All values below are estimates from a machine-learned model of what the named method would give, not calculations or measurements. Some random noise has been added.

In estimated r2SCAN, the energy of segregation (dopant at the optimal interface site minus dopant in the semiconductor) associated with substitutional B on the Si site sitting between the PtGe (MnP type) film and the Si(001) surface (remark: an idealized interface) is -0.57 eV.
In estimated r2SCAN, the relaxed work of separation associated with the Pd(001)-on-SrMoO3(110) (cubic perovskite structure) interface carrying O at an areal density of 10.1 nm^-2 (remark: not checked against measurements) is 1.48 J/m².
Our estimated r2SCAN estimate of the bulk-to-interface transfer energy (dopant energy at the best interface site minus that in the semiconductor) for Se on the Si sublattice at the junction of ScPt3 and Si(111) (remark: an idealized interface) is -1.4 eV.
The table lists the estimated r2SCAN+rVV10 relaxed separation energy per unit area for an overlayer of Ga(010) on TiO2(110) (rutile structure) with 1.67 ML of O at the buried interface (remark: this method failed a lab check: a work of adhesion's change between two substrates) as 1.74 J/m2.
For the defect-pair binding energy (all species neutral, positive for attraction) of a single Pt atom replacing Si as a nearest neighbour of a single Pd interstitial in Si (Fd-3m), estimated HSE06 yields 1.3 eV.
The estimated HSE06 functional places the trap binding energy (last interstitial only, all species neutral, positive if trapped) for the defect in germanium made by adding Au at an interstitial site to a complex of one vacancy and three Ga on adjoining lattice sites at 4.5 eV.
The estimated HSE06 prediction for the pair binding energy of the Cr-on-Ge substitution immediately neighbouring Al substituting for Ge in SiGe, ordered as zinc blende (the real alloy is random) (remark: all defects neutral) is -0.1 eV.
The estimated r2SCAN value of the energy of segregation (dopant at the optimal interface site minus dopant in the semiconductor) for an interstitial Mn atom sitting between the HfOs (relaxed from COD 1523505) film and the Si(110) surface (remark: an idealized interface) is -2.6 eV.
[estimated HSE06] The neutral complex binding energy for monolayer MoTe2 with Cu on the Te sublattice sitting right next to a single Mo vacancy is 1.5 eV.
The estimated HSE06 result for the pairwise binding energy of a pair of adjacent defects in bulk 2H-WSe2 comprising one B atom in an interstitial position and the N_Se substitutional defect (remark: all defects neutral) is about 2.1 eV.
Using estimated r2SCAN, we find that the interfacial work of separation for BaO-ended cubic perovskite-type BaZrO3(001) covered first with S at 5.7 atoms per nm² and then with Cu(111) (remark: not checked against measurements) is 0.7 J/m².
According to estimated r2SCAN, the work of adhesion (energy per area to part the interface into relaxed surfaces, leaving the impurity where the energy is lower) for the Os(0001)/tetragonal zirconia-type ZrO2(101) boundary decorated with an amount of C equivalent to 0.86 ML (remark: not checked against measurements) equals 0.7 J/m².
Property: best-site segregation energy (interface minus semiconductor interior); system: the Sc_i defect at the Si(111) face beneath a layer of V3Ge (relaxed from COD 1538974) (remark: an idealized interface); estimated r2SCAN value: -3.00 eV.
